Estimates for ideal, clean interfaces

We ran ML-estimated r2SCAN+rVV10 on the InGaAs2(100) [P-4m2] [zincblende (110)]/CdCN2(01-12) [R-3m] interface and found that its interface separation energy is 0.46 J m-2. We ran ML-estimated r2SCAN+rVV10 on Pm-3m ScAl3(110) on P42/mnm IrO2(110) and found that its interface separation energy is 4.08 J m-2. We ran ML-estimated r2SCAN+rVV10 on the SrF2(111) [Fm-3m]/RbLuS2(0001) [R-3m] interface and found that its interface separation energy is 0.2 J m-2. We ran ML-estimated r2SCAN+rVV10 on the Sr2Si(100) [Pnma]/KLaTe2(10-14) [R-3m] interface and found that its interface separation energy is 0.68 J m-2. When the ZnSe(110) [F-43m]/BiFeO3(11-20) [R3c] interface is calculated with ML-estimated r2SCAN+rVV10, the interface separation energy is 1.14 J m-2. We ran ML-estimated r2SCAN+rVV10 on the TmMg(110) [Pm-3m]/Hf2Ge(101) [I4/mcm] interface and found that its interface separation energy is 2.57 J m-2. When the Sr2Ru3O10(10-1) [C2/m]/LaCuO3(01-12) [R-3c] interface is calculated with ML-estimated r2SCAN+rVV10, the interface separation energy is 1.58 J m-2. We ran ML-estimated r2SCAN+rVV10 on the ZrRu(110) [Pm-3m]/Sr2TiO4(001) [I4/mmm] interface (remark: this method failed a lab check: work of separation) and found that its interface separation energy is 1.3 J m-2. When the Au(110) [Fm-3m]/Rb2PtCl6(110) [Fm-3m] interface is calculated with ML-estimated r2SCAN+rVV10 (remark: this method failed a lab check: work of separation), the interface separation energy is 0.45 J m-2. When the Pt(100) [Fm-3m]/RbSmSe2(10-11) [R-3m] interface is calculated with ML-estimated r2SCAN+rVV10 (remark: this method failed a lab check: work of separation), the interface separation energy is 1.35 J m-2. We ran ML-estimated r2SCAN+rVV10 on rutile-structured IrO2(100) covered by V(110) (remark: this method has passed no lab check, and failed one on pairs that react) and found that its work of interfacial separation per unit area is 5.95 J m-2. When Pm-3m PbTiO3(100) on P-3m1 CaI2(0001) is calculated with ML-estimated r2SCAN+rVV10, the interface separation energy is 0.33 J m-2. When Cmce Ba2PdF6(100) on F-43m GaSb(100) is calculated with ML-estimated r2SCAN+rVV10, the interface separation energy is 0.97 J m-2. When the TiW(110) [Fd-3m] [bcc (110)]/Pt2Ge(10-10) [P-62m] interface is calculated with ML-estimated r2SCAN+rVV10, the interface separation energy is 4.79 J m-2. We ran ML-estimated r2SCAN+rVV10 on the Ti3InN(111) [Pm-3m]/TaO2(100) [P42/mnm] interface and found that its interface separation energy is 3.32 J m-2. We ran ML-estimated r2SCAN+rVV10 on the BiAlO3(11-20) [R3c]/C(110) [Fd-3m] interface and found that its interface separation energy is 2.2 J m-2. We ran ML-estimated r2SCAN+rVV10 on the LaCuO3(01-12) [R-3c]/Ir3Ge7(100) [Im-3m] interface and found that its interface separation energy is 3.18 J m-2. We ran ML-estimated r2SCAN+rVV10 on the Pr2O3(0001) [P-3m1]/Ag2SeO4(001) [Fddd] interface and found that its interface separation energy is 1.38 J m-2. When Sc(0001) on N-ended Ti3AlN(001) (antiperovskite structure) is calculated with ML-estimated r2SCAN+rVV10 (remark: this method has passed no lab check, and failed one on pairs that react), the work of interfacial separation per unit area is 3.11 J m-2. We ran ML-estimated r2SCAN+rVV10 on CoAl(110) on Ti5Si3(10−10) (Mn5Si3 structure) (remark: this method has passed no lab check, and failed one on pairs that react) and found that its work of interfacial separation per unit area is 4.09 J m-2. We ran ML-estimated r2SCAN+rVV10 on the In(101) [I4/mmm]/Cu2GeTe3(010) [Imm2] interface and found that its interface separation energy is 0.62 J m-2. When Be(0001) on KCl(001) (rock salt structure) is calculated with ML-estimated r2SCAN+rVV10 (remark: this method failed a lab check: a work of adhesion's change between two substrates), the work of interfacial separation per unit area is 0.31 J m-2. When P-3m1 Ta2C(0001) on Pbcn BiVO4(010) is calculated with ML-estimated r2SCAN+rVV10 (remark: this method failed a lab check: work of separation), the interface separation energy is 3.07 J m-2. When the La(110) [Fm-3m]/Si(100) [Fd-3m] interface is calculated with ML-estimated r2SCAN+rVV10 (remark: this method failed a lab check: work of separation), the interface separation energy is 3.35 J m-2.